Surrogate-model predictions

ML-estimated r2SCAN+rVV10 predicts that cubic LaH2(111) grown on tetragonal NbAs(103) has a work of separation of 2.1 J/m2.